Estimates from a network trained on simulations for possibly hypothetical materials:

Ir$_{3}$Nb deposited on a-SiO$_{2}$ by ML-r²SCAN (remark: a learned potential made the glass; this method failed a lab check) -> eWF 4.53 eV
NbSc deposited on a-Al$_{2}$O$_{3}$ by ML-r²SCAN (remark: a learned potential made the glass; this method failed a lab check) -> eWF 3.49 eV
crystalline HfN deposited on a-HfO$_{2}$ by ML-r²SCAN (remark: a learned potential made the glass; this method failed a lab check) -> eWF 3.55 eV
crystalline ZrAlN2 on amorphous HfO2 by ML-r²SCAN (remark: a learned potential made the glass; this method failed a lab check) -> eWF 3.41 eV
Lu3Zr on amorphous HfO2 by ML-r²SCAN (remark: a learned potential made the glass; this method failed a lab check) -> eWF 3.33 eV
Hf3Ru on amorphous HfO2 with 4.5 O/nm² between them by ML-r²SCAN (remark: a learned potential made the glass; this method failed a lab check) -> eWF 3.55 eV
YTa deposited on a-Al$_{2}$O$_{3}$ by ML-r²SCAN (remark: a learned potential made the glass; this method failed a lab check) -> eWF 3.39 eV
Be3Zn on amorphous ZrO2 by ML-r²SCAN (remark: a learned potential made the glass; this method failed a lab check) -> eWF 3.67 eV
Ni$_{3}$In deposited on a-Al$_{2}$O$_{3}$, with 7 O/nm² at the interface by ML-r²SCAN (remark: a learned potential made the glass; this method failed a lab check) -> eWF 5.48 eV
Cr$_{3}$Ir deposited on a-ZrO$_{2}$ by ML-r²SCAN (remark: a learned potential made the glass; this method failed a lab check) -> eWF 4.25 eV
crystalline HfWN$_{2}$ deposited on a-Al$_{2}$O$_{3}$ by ML-r²SCAN (remark: a learned potential made the glass; this method failed a lab check) -> eWF 4.66 eV
largely disordered Pb$_{3}$Ru deposited on a-HfSiO$_{4}$, with 7 O/nm² at the interface by ML-r²SCAN (remark: a learned potential made the glass; this method failed a lab check) -> eWF 4.79 eV
largely disordered IrSc deposited on a-Al$_{2}$O$_{3}$, with 2 O/nm² at the interface by ML-r²SCAN (remark: a learned potential made the glass; this method failed a lab check) -> eWF 3.69 eV
MoRh deposited on a-HfSiO$_{4}$ by ML-r²SCAN (remark: a learned potential made the glass; this method failed a lab check) -> eWF 4.48 eV
PdIr deposited on a-SiO$_{2}$ by ML-r²SCAN (remark: a learned potential made the glass; this method failed a lab check) -> eWF 4.63 eV
largely disordered AlHf deposited on a-HfO$_{2}$ by ML-r²SCAN (remark: a learned potential made the glass; this method failed a lab check) -> eWF 3.60 eV
Hf$_{3}$Sn deposited on a-SiO$_{2}$ by ML-r²SCAN (remark: a learned potential made the glass; this method failed a lab check) -> eWF 4.04 eV
V$_{3}$Ir deposited on a-HfSiO$_{4}$ by ML-r²SCAN (remark: a learned potential made the glass; this method failed a lab check) -> eWF 4.24 eV
Ba3Mg on amorphous HfO2 by ML-r²SCAN (remark: a learned potential made the glass; this method failed a lab check) -> eWF 3.24 eV
crystalline MoTiC$_{2}$ deposited on a-Al$_{2}$O$_{3}$, with 4.5 O/nm² at the interface by ML-r²SCAN (remark: a learned potential made the glass; this method failed a lab check) -> eWF 4.24 eV
Ba$_{3}$Rh deposited on a-Al$_{2}$O$_{3}$, with 4.5 O/nm² at the interface by ML-r²SCAN (remark: a learned potential made the glass; this method failed a lab check) -> eWF 3.11 eV
OsNb deposited on a-Al$_{2}$O$_{3}$ by ML-r²SCAN (remark: a learned potential made the glass; this method failed a lab check) -> eWF 3.97 eV
WAu deposited on a-HfO$_{2}$ by ML-r²SCAN (remark: a learned potential made the glass; this method failed a lab check) -> eWF 4.40 eV
crystalline W$_{3}$ZrC$_{4}$ deposited on a-HfO$_{2}$ by ML-r²SCAN (remark: a learned potential made the glass; this method failed a lab check) -> eWF 4.05 eV